Estimates, from a fitted model

For each compound: ML-estimated band gap [eV]; ML-estimated heat of formation [eV/at.]; ML-estimated Debye temperature [kelvin]; ML-estimated Young's modulus [GPa]
RbAlSe2O6 | 5.39 -1.82 328 64
Al<sub>8</sub>EuSr<sub>3</sub>S<sub>16</sub> | 3.22 -1.75 311 58
Sr<sub>2</sub>Sb<sub>2</sub>S<sub>5</sub> | 1.90 -1.24 236 47
Ga<sub>1.65</sub>Ni<sub>0.7</sub>Se<sub>2.3</sub> | 1.30 -0.68 249 66
Sr<sub>3</sub>SbN<sub>0.8464</sub>O<sub>0.06</sub>Cl<sub>0.0736</sub> | 1.19 -1.17 287 90
Nb<sub>0.9</sub>Sb<sub>0.1</sub>O<sub>0.89</sub>N | 1.96 -1.76 533 280
Na2MgZnSn3Se9 | 2.03 -0.76 179 31
Cs<sub>2</sub>CuTe<sub>2</sub>H<sub>4</sub>O<sub>2</sub> | 1.99 -0.91 148 19
SnMo2O6 | 0.79 -1.98 531 230
Fe<sub>2</sub>CoS<sub>4</sub> | 0.46 -0.56 371 100
Ag2HgPSe4 | 1.72 -0.18 153 34
AgYSe<sub>2</sub> | 1.86 -1.39 215 62
Hf<sub>2</sub>CeOF<sub>9</sub> | 4.50 -4.10 321 100
SiAg<sub>2</sub>HgSe<sub>4</sub> | 1.55 -0.32 168 39
SnInPS | 0.88 -0.43 224 58
BiTi<sub>2</sub>CsO<sub>6</sub> | 3.20 -2.63 339 120
Ir<sub>0.201</sub>Cr<sub>0.469</sub>Se<sub>2</sub> | 0.59 -0.44 223 62
C<sub>0.96</sub>B<sub>0.04</sub> | 3.39 0.02 1501 566
Mn<sub>3</sub>MgAg<sub>2</sub>O<sub>8</sub> (P4<sub>3</sub>32, no. 212) | 1.49 -1.72 396 120
Mn<sub>0.08</sub>Co<sub>0.92</sub>Br<sub>2</sub> | 3.64 -0.75 146 23
GaYSe<sub>3</sub>O<sub>9</sub> | 4.91 -1.74 314 65
Sm<sub>0.96</sub>Gd<sub>0.04</sub>Br<sub>3</sub> | 4.12 -2.23 165 34
ZnTiSc<sub>2</sub>O<sub>6</sub> | 3.75 -3.28 575 210
Mg<sub>3</sub>Si<sub>50</sub>C<sub>8</sub> | 1.07 0.01 660 160